Estimates for ideal, clean interfaces

With ML-estimated r2SCAN+rVV10, we obtain for cubic Pd3Sn(111) covered by hexagonal tantalum disulfide (0001) a work of separation of 1.36 J/m².